Surrogate-model predictions for materials that may not exist.

crystal; symmetry; case; functional; remark; result
amorphous ZrMgAlOxNy (Zr:Mg:Al = 70:17:13, O:N = 54:46); -; -; ML-r2SCAN+rVV10; a learned potential made the glass; modulus of elasticity 146 GPa
SbZnGe; No. 129; -; ML-r²SCAN; -; incompressibility 58 GPa
ZrRu₂/diamond(111) metal-semiconductor junction; -; -; ML-r²SCAN; -; interface energy per unit area 3.03 J/m2
TaAlCaO₅; No. 15; -; ML-r²SCAN; -; effective mass of holes 2.67 m_0
amorphous SiAlHfOxNy (Si:Al:Hf = 42:31:27, O:N = 69:31); -; -; ML-r2SCAN with HSE06's shift; "a learned potential made the glass; this method failed a lab check"; predicted optical band gap (Tauc) 4.45 eV
Zn₄Si₂O₇(OAg)₂·Ag₂O; No. 44; (110)-oriented surface; ML-r²SCAN; -; specific surface energy 0.80 J/m2
tetragonal Ti₄O₅(101) contact on orthorhombic GdAlO₃(110); -; -; ML-r2SCAN+rVV10 with HSE06 band edges; "this method failed a lab check; 4f levels left out"; electron Schottky barrier 2.49 eV
ZrGa on CdSe(10-10); -; -; ML-r2SCAN with HSE06 band edges; this method failed a lab check; electron Schottky barrier -0.24 eV